Estimates, from a fitted model

ML-estimated elastic constant C33 [GPa]
CaIF 20.7
Sc0.5Al0.5N 287
Nb6Te2Pd3 218
BaNi2B2C 201
MgOsF6 71
HoTi2Al3 180
Ta0.29V0.71Se2 48.0
GaSiAs3O11 118
Zr0.75Hf0.25 168
F2 11.0
O5Si3 91
CaRu2Si2 174
K2SrPdIF5 52
HoAg6As3O12 136
SiMo5P2 391
Se2Ge3O9 67